compound & space group & theory & E_form [eV atom⁻¹] \\
\hline
Ge1 Ru3 Ti2 & Cmmm & ML-DFT-PBEsol & -0.69 \\
BeZn3 & P63/mmc & ML-r²SCAN+rVV10 & 0.08 \\
La1 Mg3 Rh1 & P2_1/m & ML-DFT-r2SCAN & -0.36 \\
B2 K1 O6 & P-31m & ML-DFT-r2SCAN & -1.69 \\
Co3 F2 Ti3 Zr8 & P6_3/mmc & ML-DFT-PBEsol & -0.76 \\
H14 O21 P10 S7 Zr5 & C2/m & ML-r²SCAN+rVV10 & -1.74 \\
Al1 As1 O4 Sn1 & Pbam & ML-r²SCAN+rVV10 & -2.07 \\
Be1 Ca7 Co2 Ge6 Si1 & P3m1 & ML-DFT-r2SCAN & -0.55 \\
Cr2 Mo6 Se1 & Fmmm & ML-DFT-r2SCAN & 0.06 \\
As4 Cu1 H10 O16 & P-1 & ML-r²SCAN+rVV10 & -1.17 \\
Ge1 Te2 Zn1 & Pna2_1 & ML-DFT-HSE06 & -0.28 \\
Ca2 O5 Sr3 & Immm & ML-DFT-r2SCAN & -3.03 \\